Within ML-r2SCAN with HSE06 band edges, the Zr$_{2}$Pd/GaSb (001) interface (remark: this method failed a lab check) is found to have an E$_{c}$ − E$_{F}$ at the interface of 0.31 eV.
La3Mg on amorphous ZrO2 was studied in ML-r²SCAN (remark: a learned potential made the glass; this method failed a lab check), where its effective gate work function φ$_{m}$,eff equals 3.57 eV.
a CdCuInOV(112) slab in P4mm was studied in ML-DFT-LDA, where its work function Φ equals 4.33 eV.
amorphous Ga25Te39S36 was studied in ML-r2SCAN+rVV10 (remark: a learned potential made the glass), where its formation energy per atom equals -0.35 eV atom⁻¹.